However they are worded, all statements below give machine-learned estimates of the named method's results, not calculations or measurements. Some random noise has been added.

The binding energy (neutral pair from neutral constituents, > 0 is attractive) obtained with ML-estimated HSE06 for the complex formed by Nb incorporated on the Zn sublattice and P incorporated on the Zn sublattice (Nb_Zn–P_Zn) in zinc monoselenide (ZnSe) is about 1.6 eV.
The ML-estimated HSE06 complex binding energy for neutral pair from neutral constituents (> 0 is attractive) for Mn on Ge's site next to Te on O's site in alpha-quartz GeO2 (P3121) is about 1.4 eV.
The ML-estimated HSE06 result for the pairing energy (positive if bound) for neutral defects of interstitial vanadium paired with interstitial Nb in beta-trisilicon tetranitride is about 2.3 eV.
The ML-estimated HSE06 data give the defect binding energy (pair and separate parts all uncharged, positive means bound) for the nearest-neighbour configuration of Bi at a site normally held by Se and a single Co atom replacing W in 1L WSe₂ as 1.5 eV.
Within ML-estimated HSE06, the binding energy E_b (neutral pair from neutral constituents, energy released on pairing) for Ti on La's site next to interstitial F in rhombohedral LaAlO3 (R-3c) comes to 6.51 eV.
Note that the ML-estimated HSE06 binding energy (positive if they attract) (between neutral defects) for a nearest-neighbor Cd$_{Hf}$–Cd$_{Hf}$ pair in HfO$_2$ (Pca2$_1$, #29) is about -0.4 eV.
For a system consisting of a V_O-As_O pair in ferroelectric orthorhombic HfO₂, the ML-estimated HSE06 binding energy Eb for neutral pair from neutral constituents (positive means attraction) is 3.55 eV.
We consider In on B's site next to interstitial Cl in h-BN (P63/mmc), for which the ML-estimated HSE06 binding energy for neutral pair from neutral constituents (energy cost of separating the pair) is 1.5 eV.
ML-estimated HSE06 puts the E_b for neutral pair from neutral constituents (energy cost of separating the pair) for Br_O–Nb_Hf in monoclinic hafnium oxide at 0.8 eV.
We report the ML-estimated HSE06 binding energy (positive if they attract) (between neutral defects) for a defect pair of Ba replacing Ce and H at an interstitial site in fluorite CeO2 as 3.9 eV.
Turning to interstitial Fe next to interstitial Sc in HfO2 (Pca21), the ML-estimated HSE06 association energy (neutral pair from neutral constituents, > 0 is attractive) amounts to 0.73 eV.
The table lists the ML-estimated HSE06 binding energy of the complex (energy released on pairing) for neutral pair from neutral constituents for Cl on O's site next to Li on Ge's site in rutile GeO2 (P42/mnm) as about 5.04 eV.
The ML-estimated HSE06 complex binding energy (positive = bound) for neutral defects for a La–C defect pair (La_{Ga}–C_{i}) in CuAu-type GaInAs2 (ordered arrangement of the alloy atoms) is 1.00 eV.
The binding energy (positive if they attract) (between neutral defects) for a Sc–W defect pair (Sc_Al–W_Al) in wurtzite AlN (P6₃mc), according to ML-estimated HSE06, is 1.0 eV.
ML-estimated HSE06 | a carbon–vacancy defect pair (C_Ca–V_F) in fluorite CaF2 | binding energy for neutral pair from neutral constituents (energy cost of separating the pair) | 0.87 eV
Result for a C$_\text{B}$-Fe$_\text{i}$ pair in h-boron nitride, ML-estimated HSE06 level, complex binding energy (neutral pair from neutral constituents, isolated defects minus complex): about 1.97 eV.
